Estimated by a model fitted to DFT

According to ML-estimated HSE, In migration by the vacancy mechanism in SiC [P63mc] (4H, on C's site, paired with a vacancy of C, charge 0) has a migration barrier of 6.08 eV.